Estimates, from a fitted model

Columns: ML-estimated shear sound velocity [km s⁻¹]; ML-estimated H_V [GPa]; ML-estimated average volume per atom [Å³]; ML-estimated incompressibility [GPa]; ML-estimated formation enthalpy [eV/atom]
In0.02Bi1.98Te3 | 1.56, 1.05, 33.7, 34, -0.16
Mg2Si0.79Sn0.19Rh0.01Sb0.01 | 4.28, 4.90, 22.1, 52, -0.24
Fe2S3 | 2.91, 3.01, 15.86, 62, -0.54
LuNi0.99Co0.01Sb | 2.57, 6.3, 20.0, 110, -0.92
LuNi0.9Co0.1Sb | 2.58, 6.6, 20.0, 110, -0.89
Ag3Lu3S10 | 2.05, 2.16, 20.8, 62, -1.14
Zr3InCN | 3.71, 5.01, 15.77, 170, -1.21
Nb5Sn3 | 2.69, 5.4, 19.17, 150, -0.27
YbDy4PO10 | 3.03, 10.6, 13.19, 150, -3.72
Mg2Si0.3675Ge0.1225Sn0.5Bi0.01 | 3.53, 4.10, 23.6, 48, -0.27
K4Mg3S5 | 2.71, 1.12, 25.7, 32, -1.57
CdAg2SiTe4 | 1.55, 1.62, 30.3, 42, -0.21
Hf2Li3Ag9P7 | 2.16, 3.05, 17.23, 80, -0.41
Cu2.9Ag0.1SbSe4 | 1.98, 1.83, 22.7, 62, -0.22
SrCaMgP2 | 3.51, 4.94, 24.9, 50, -1.22
Mg1.9Sr0.1Sn2PAs3 | 2.35, 3.69, 26.7, 55, -0.40